None of the values below was calculated or measured; each is a machine-learned estimate of what the named method would yield. Some random noise has been added.

In surrogate r2SCAN, the interface segregation energy associated with Ge on the Si sublattice at the interface that Si(001) forms with amorphous Y0.8Al0.2O1.5 (remark: an idealized interface; a learned potential made the glass) is about -0.05 eV.
For the Sc3In (relaxed from COD 2310365)/Si(110) interface with an interstitial Hf atom (remark: an idealized interface), the dopant segregation energy (best interface site relative to the semiconductor interior, negative if the interface is preferred) at the surrogate r2SCAN level of theory is -2.23 eV.
Surrogate r2SCAN | Sb on the Si sublattice where ZrGa (relaxed from COD 1522708) meets Si(110) (remark: an idealized interface) | dopant segregation energy (positive if the dopant prefers the semiconductor interior to every interface site) | -0.97 eV
Next is an interface between YSi and SiGe(110) containing one Mo atom in an interstitial position (remark: an idealized interface), where surrogate r2SCAN puts the segregation energy (minimum dopant energy over interface sites minus its energy within the semiconductor) at -1.38 eV.
We report the surrogate r2SCAN interfacial segregation energy for the W interstitial at the Ge(001) face beneath a layer of RhGe (remark: an idealized interface) as about -3.2 eV.
The table lists the surrogate r2SCAN dopant segregation energy (positive if the dopant prefers the semiconductor interior to every interface site) for one Mg atom in place of a host Si atom in the interfacial region of AuGa/SiGe(001) (remark: an idealized interface) as -2.05 eV.
If surrogate r2SCAN is used for the HfH2/Si(001) heterointerface hosting interstitial Ta (remark: an idealized interface), the resulting interfacial segregation energy is about -1.5 eV.
In the case of an interstitial F atom where Er5Si3 (Mn5Si3 type) meets Si(001) (remark: an idealized interface), the segregation energy from surrogate r2SCAN is -3.1 eV.
Note on an interface between amorphous Zn0.7Zr0.3O1.3 and Si(001) containing As at a site normally held by Si (remark: an idealized interface; a learned potential made the glass): segregation energy per atom (most stable interface position minus a position inside the semiconductor) with surrogate r2SCAN is about -0.49 eV.
If surrogate r2SCAN is used for the Pd_i defect sitting between the Nb2Se film and the Si(001) surface (remark: an idealized interface), the resulting bulk-to-interface transfer energy (dopant energy at the best interface site minus that in the semiconductor) is -0.6 eV.
In surrogate r2SCAN, the dopant segregation energy (positive if the dopant prefers the semiconductor interior to every interface site) associated with an interstitial W atom in the interfacial region of V3B2/Si(111) (remark: an idealized interface) is -3.0 eV.
Next is NbIr (relaxed from COD 2310164) on Si(110) with one Zr atom in an interstitial position at the interface (remark: an idealized interface), where surrogate r2SCAN puts the segregation energy at about -2.9 eV.
Note on interstitial Mn at the Si(110) face beneath a layer of V (remark: an idealized interface): segregation energy (minimum dopant energy over interface sites minus its energy within the semiconductor) with surrogate r2SCAN is -2.81 eV.
